Machine-learning estimates for materials that may not exist (not simulated directly)

Ni (111)/CoSi (001) (FeSi type) was studied in ML-r2SCAN+rVV10 (remark: this method failed a lab check), where its work of separation equals 4.07 J/m².

Within ML-r2SCAN, a Cr3Hf gate electrode on a-Al2O3, interfacial oxygen 4.5 nm⁻² (remark: a learned potential made the glass) is found to have a unrelaxed work of separation of 2.68 J/m².

a CaF2 (111) [Fm-3m]/AgLaOS (001) [P4/nmm] junction was studied in ML-r2SCAN+rVV10 (remark: this method failed a lab check), where its work of separation equals 0.48 J/m².

Within ML-r2SCAN, Ag2MgSiS4 [I-42m, no. 121] (remark: without LO-TO splitting) is found to have a highest zone-center phonon frequency of 497 cm⁻¹.

Within ML-r2SCAN with HSE06 band edges, sodium at the calcium position (Na_{Ca}) in CaH2P2O7 [C2/c, no. 15] (remark: further charges may be stable) is found to have a transition level above valence band (0/-1) of 2.43 eV.

Within ML-r2SCAN+rVV10 with HSE06 band edges, ZrOS (100) [P2_13] on BaSiN2 (010) [Cmce] is found to have a valence offset (film less substrate) of -1.57 eV.

The (011) facet of Ba-Sr-Mg compound Ba5SrMg6 [P-1, no. 2] was studied in ML-r2SCAN, where its surface energy equals 0.46 J/m².

Li(110) on LiTaO3(11−20) (lithium niobate structure) was studied in ML-r2SCAN+rVV10 with HSE06 band edges, where its electron barrier equals 0.52 eV.

Within ML-r2SCAN, the NiGa/CdTe (001) interface is found to have an interface energy of 0.94 J/m².

an In0.125Al0.875As0.5625P0.4375/Al0.125Ga0.875As0.8125Sb0.1875 heterostructure grown on InP(110) was studied in ML-HSE06 with spin–orbit coupling (remark: this method failed a lab check), where its hole barrier from the first layer into the second equals -0.68 eV.

Within ML-r2SCAN with HSE06 band edges, the Mg2Er/SiGe (001) interface (remark: this method failed a lab check; 4f levels left out) is found to have an electron barrier of 0.30 eV.

La3TaCr3Cu3S13 [P-1, no. 2] was studied in ML-r2SCAN, where its formation energy equals -1.38 eV per atom.

The (110) surface of Mo2IrB2 [Pnnm] was studied in ML-PBEsol, where its surface energy equals 3.18 J/m².

the Sr-Ni-Zn compound Sr3Ni2Zn4 [C2/m, no. 12] was studied in ML-r2SCAN, where its shear modulus equals 16.4 GPa.

the La-Ag-Tl compound La5AgTl2 [Pbam, no. 55] was studied in ML-r2SCAN, where its estimated band gap equals 0.00 eV.

The (100) facet of CsCe24O48 (cesium cerium oxide) [C2/m, no. 12] was studied in ML-r2SCAN, where its work function equals 4.28 eV.

Within ML-r2SCAN, a CoSb gate electrode on a-HfSiO4 (remark: a learned potential made the glass; this method failed a lab check) is found to have an effective work function of 4.90 eV.

Within ML-HSE06, copper at the zinc position (Cu_{Zn}) in ZnCN2 [I-42d, no. 122] (remark: further charges may be stable) is found to have a transition level above valence band (0/-1) of 2.24 eV.

Within ML-r2SCAN+rVV10, the (100) surface of SbP3 [Cm] is found to have a surface energy of 0.22 J/m².

Within ML-r2SCAN with hybrid band edges, the a-Y0.7Nb0.3O1.8–GaN interface (remark: a learned potential made the glass; this method failed a lab check) is found to have an electron barrier of 1.21 eV.

Within ML-r2SCAN, CdSb2S4 [C2/m, no. 12] is found to have a shear modulus of 11.6 GPa.

Nitrogen at the selenium position (N_{Se}) in Al4C2SeS [I-4, no. 82] was studied in an ML model of the study of a defect (r2SCAN, against HSE06's band edges) (remark: further charges may be stable), where its defect's formation energy in mid-gap, under the growth that favours it equals 2.65 eV.

Within ML-r2SCAN+rVV10, amorphous Si0.87Zr0.13O1.687N0.209 (remark: a learned potential made the glass) is found to have a formation energy of -2.78 eV/atom.

Within ML-r2SCAN+rVV10, amorphous 72La2O3-28Na2O (mol%) (remark: a learned potential made the glass) is found to have a density of 5.54 g/cm³.